TiRuPtGa (space group I-4m2) by ML-r²SCAN → shear modulus 98 GPa
CsPr2Te2I3 (space group Cmcm) by ML-r²SCAN → shear modulus 8 GPa
Ba7HfZn28Pt4 (space group P-4m2) by ML-r²SCAN → shear modulus 19 GPa
K4Na2AlGaO6 (space group Pnma) by ML-r²SCAN+U → shear modulus 26 GPa
NdPdRh2S4 (space group P21/m) by ML-r²SCAN → shear modulus 43 GPa
Pb2Ga2O5 (space group P63/mmc) by ML-r²SCAN → shear modulus 27 GPa
La17GdCu6O36 (space group C2/m) by ML-r²SCAN+U → shear modulus 55 GPa
PrPd2Zn2Te (space group P4/mmm) by ML-r²SCAN → shear modulus 27 GPa
Ba9Sr5Ni7As2Au (space group P-31c) by ML-r²SCAN+rVV10 → shear modulus 11 GPa
Na3MgZnSbO6 (space group C2) by ML-r²SCAN → shear modulus 68 GPa
Sc4Ir3Hg2 (space group R-3m) by ML-r²SCAN → shear modulus 37 GPa
RhInSb2 (space group Immm) by ML-r²SCAN → shear modulus 38 GPa
TeScIn2 (space group Fm-3m) by ML-r²SCAN+rVV10 → shear modulus 11 GPa
Y6Mg6Ga3CuGe8 (space group P3121) by ML-r²SCAN → shear modulus 50 GPa
ScRh4VGa2 (space group P4/mmm) by ML-r²SCAN → shear modulus 73 GPa
YErGa3Ge3Pt12 (space group Cm) by ML-r²SCAN → shear modulus 56 GPa
Sr2CaCrO6 (space group Fm-3m) by ML-r²SCAN → shear modulus 59 GPa
Sc3PN (space group R3m) by ML-r²SCAN → shear modulus 68 GPa
TiAl4Sn (space group C2/m) by ML-r²SCAN → shear modulus 52 GPa
Co2MgCu6 (space group P-3m1) by ML-r²SCAN → shear modulus 53 GPa
SrMgRu2Ge2 (space group P4mm) by ML-r²SCAN → shear modulus 41 GPa
SrMn2SiAs (space group I4mm) by ML-r²SCAN → shear modulus 40 GPa
Ba2Ge5N8 (space group Pmn21) by ML-r²SCAN+rVV10 → shear modulus 76 GPa
Ti5ZnGa2 (space group I4/mmm) by ML-r²SCAN → shear modulus 66 GPa